{"formula": "Ba₆Bi₇O₂₁", "sg": "R3̄, no. 148", "xc": "ML-r²SCAN", "bulk modulus K [GPa]": 117}